A fitted model's guesses for possibly hypothetical materials (not simulated directly)

Calculations on InBa3P3 in Pnma, #62 with ML-r2SCAN and r2SCAN+rVV10 yield an electronic part of the relative permittivity (εel) of 8. With ML-r2SCAN+rVV10 with HSE06 band edges, we obtain for the Sr2TiO4(110) [I4/mmm]/InP(110) [F-43m] interface a valence band offset ΔEv (positive if lower in InP) of -2.4 eV.